Values estimated by a neural network for possibly hypothetical materials:

We ran ML-r2SCAN+rVV10 on monoclinic IrBiSc6Se12 (P2_1/m, No. 11) (remark: without LO-TO splitting) and found that its highest zone-center phonon frequency is 293 cm⁻¹.

We ran ML-r2SCAN+U+rVV10 on CuSO4 (P-1) (remark: without LO-TO splitting) and found that its highest zone-center phonon frequency is 1237 cm⁻¹.